* sulfuric acid monohydrate (P2₁/c, no. 14), F_S defect: ML-DD-RSH-CAM (remark: further charges may be stable) transition level above valence band (+1/0) 4.70 eV
* Sr₁₆RuSi₇O₃₂ (P1, no. 1): ML-PBE0 (remark: without LO-TO splitting) highest zone-center phonon 1029 cm-1
* a-HfNbON (33.3 at.% Hf, 2.9 at.% Nb, 44.1 at.% O and 19.8 at.% N): ML-r²SCAN+rVV10 (remark: a learned potential made the glass) density 9.56 g/cm³
* Ca3TiGe2N6 (Pna21), (010) surface: ML-r2SCAN surface energy 1.35 J/m2
* crystalline ZrAgC2 on amorphous Al2O3: ML-r2SCAN (remark: a learned potential made the glass; this method failed a lab check) effective work function 3.90 eV
* BiAuNiSe₃ (P2₁2₁2₁, no. 19): ML-HSE06 estimated band gap 1.17 eV
* In₀.₅Ga₀.₅P/Cd₀.₄₃₇₅Mg₀.₅₆₂₅Se, strained to ZnTe (001): ML-HSE06 with spin–orbit coupling (remark: this method failed a lab check) hole barrier from the first layer into the second 1.07 eV
* Ca₅Al₂Si₃O₁₄ (C2/c, no. 15), (010) face, from the bulk band edges: ML-r2SCAN ionization potential 5.76 eV
* Sr₃Rh₂Bi₄ (C2/m, no. 12): ML-r²SCAN+rVV10 formation energy -0.67 eV/atom
* HoGe4Al (F-43m), (110) surface: ML-r2SCAN work function 4.22 eV
* MgGa2Fe6Pd3 (C2/m), (11-1) surface: ML-r2SCAN work function 4.06 eV
* ScMnN (P4/n, no. 85): ML-HSE06 estimated band gap 0.00 eV
* BaIrZn₄ (Pmma, no. 51), (001) face: ML-r2SCAN surface energy 0.63 J/m2
* Ba₂PtMoO₆ (Fm-3m, no. 225), Ba vacancy (Vac_Ba) diffusion, ion charge: 2, path: the easiest: ML-HSE06 on a learned potential's paths migration barrier 3.58 eV
* Ni₃Sb contact to GaN(10-10): ML-r2SCAN interface energy 1.49 J/m²
* a-S-Ge-Si-Ga (23 at.% Ge, 18 at.% Si and 14 at.% Ga, balance S): ML-r²SCAN+D3 (remark: a learned potential made the glass) formation energy -0.32 eV/atom
* K₂SiO₃(TeO₃) (P2₁3, no. 198), (100) face: ML-r2SCAN surface energy 0.56 J/m2
* a-Si-H-N-Pd (25 at.% H, 21 at.% N and 5 at.% Pd, balance Si, 1.886 g/cm3): ML-r²SCAN+rVV10 (remark: a learned potential made the glass) Young's modulus 68 GPa
* crystalline Ga₃Cr gate on a-ZrO₂: ML-r2SCAN (remark: a learned potential made the glass) unrelaxed work of separation 1.01 J/m²
* Te3AsP2IrRh2 (P21), neutral Te vacancy, Te-rich: ML-r2SCAN formation energy 3.32 eV
* CaNi₂O₃ (Cmmm, no. 65): ML-HSE06 electronic permittivity 4.58
* PbY₂F₈ (C2/m, no. 12): ML-r²SCAN+rVV10 (remark: without LO-TO splitting) highest zone-center phonon 456 cm-1
* AgMg(110) on a tungsten carbide-type MoC(10−10) substrate: ML-r²SCAN+rVV10 (remark: this method failed a lab check) work of separation 2.68 J/m²
* Mg₂SeO (Pmmn, no. 59), (010) face: ML-r2SCAN ionization potential 4.62 eV